# Properties predicted by machine learning for real and hypothetical materials

Task: estimate the ML-r2SCAN+rVV10 result for Pnma La2TiO5(001) on R3m BaTiO3(11-20) (remark: this method failed a lab check).
Answer: work of separation W_sep 1.58 J m-2

Task: estimate the ML-DFT (r2SCAN) result for rhombohedral UMoC2 [R-3m].
Answer: Drude plasma frequency 2.99 eV

Q: What does ML-r2SCAN+U give for orthorhombic AlCr7O12 [C222]?
A: The ΔEf is -2.48 eV atom⁻¹.

Task: estimate the ML-r2SCAN with HSE06 band edges result for the V_K defect in hexagonal KB4CN3 [P6_3/mmc] (remark: further charges may be stable).
Answer: (+1/0) thermodynamic transition level above the valence band edge 0.01 eV